Output of a DFT surrogate for real and hypothetical materials.

ML-r2SCAN + spin-orbit coupling run on Ba3Ge2P4 in C2/c finished: SOC-corrected r2SCAN band gap = 0.82 eV
ML-r2SCAN + spin-orbit coupling run on C5B4O2Cl2 in P21/m finished: SOC-corrected r2SCAN band gap = 2.24 eV
ML-r2SCAN + spin-orbit coupling run on Zr₁₈H₃₆I₂₀N₄ in P-1 finished: SOC-corrected r2SCAN band gap = 0.67 eV
ML-r2SCAN + spin-orbit coupling run on C₁₄H₁₀O₄ in P-1 finished: SOC-corrected r2SCAN band gap = 2.60 eV
ML-r2SCAN + spin-orbit coupling run on RbBa₁₄YTe₉S₇ in Ibam finished: SOC-corrected r2SCAN band gap = 1.81 eV
ML-r2SCAN + spin-orbit coupling run on Ca2CdO2F2 in C2/m finished: SOC-corrected r2SCAN band gap = 3.16 eV
ML-r2SCAN + spin-orbit coupling run on Na₃Si(NO₃)F₆ in P6₃/mmc finished: SOC-corrected r2SCAN band gap = 3.89 eV
ML-r2SCAN + spin-orbit coupling run on C₁₅H₁₇AgN₂O₂S in P-1 finished: SOC-corrected r2SCAN band gap = 2.93 eV
ML-r2SCAN + spin-orbit coupling run on Y₄Te₃Se₃ in R3m finished: SOC-corrected r2SCAN band gap = 1.22 eV
ML-r2SCAN + spin-orbit coupling run on NaCa3SbO6 in R-3c finished: SOC-corrected r2SCAN band gap = 4.16 eV
ML-r2SCAN + spin-orbit coupling run on scandium diiodide (ScI₂) in Pmn2₁ finished: SOC-corrected r2SCAN band gap = 0.28 eV
ML-r2SCAN + spin-orbit coupling run on tetraindium triselenide (In₄Se₃) in Pnnm finished: SOC-corrected r2SCAN band gap = 0.42 eV
ML-r2SCAN + spin-orbit coupling run on RbPbCl3 in Imm2 finished: SOC-corrected r2SCAN band gap = 1.95 eV
ML-r2SCAN + spin-orbit coupling run on Na₆CaBr₈ in Fm-3m finished: SOC-corrected r2SCAN band gap = 5.11 eV
ML-r2SCAN + spin-orbit coupling run on MgSc2O4 in P2/m finished: SOC-corrected r2SCAN band gap = 3.82 eV
ML-r2SCAN + spin-orbit coupling run on Lu₃Be₂Al₃ZnO₁₂ in Pnma finished: SOC-corrected r2SCAN band gap = 5.20 eV